Properties predicted by machine learning for known or invented materials

amorphous La51Si43Mg6 oxide by ML-DFT-r2SCAN (remark: a learned potential made the glass) => predicted Eg including tail states 4.49 eV
Cr (110) coating on Sr-terminated SrHfO3 (101) by ML-r2SCAN+rVV10 with HSE06 band edges => ΦBn 1.87 eV
ZrMo2 on 6H-SiC(0001) by ML-DFT-r2SCAN => interface energy E_int 0.42 J m⁻²
6H-SiC (0001) contacted by Ni2In by ML-DFT-r2SCAN => interface energy E_int 0.71 J m⁻²
W6Pu2CSe3 (#14) by ML-DFT-r2SCAN => ωp 1.37 eV
NiCuTiAs (#99), Cu/Ti site exchange, charge: 0 by ML-DFT-r2SCAN => energy required to interchange two atoms on nearby lattice sites 1.25 eV
Fddd RuGa2 (010)/Pn-3m Cu2O (111) by ML-r2SCAN+rVV10 with HSE06 band edges => Ev(film) - Ev(substrate) 1.23 eV
TaP2 bilayer by ML-r2SCAN+rVV10 (remark: this method failed a lab check) => separation energy per unit area 0.437 J m⁻²
Ca2GeO4 (dicalcium germanate) (#5), (001)-oriented surface, from the bulk band edges by ML-DFT-HSE06 => IP 5.86 eV
β-AlGa0.75In0.25O3/β-AlGaO3 interface, coherently strained to (−201)-oriented β-InGaSe3 by an ML model of a dielectric-dependent hybrid+SOC (remark: this method failed a lab check) => Ec(second layer) - Ec(first layer) 0.22 eV
Hf2CRh (#166) by ML-DFT-r2SCAN => bulk resistivity at room temperature 27.3 μΩ-cm
Ba3AlSb3Rh2Se12 (#11), at 300 K by ML-r2SCAN+rVV10 => lattice thermal conductivity κl in the absence of isotopic disorder 0.84 W/(m K)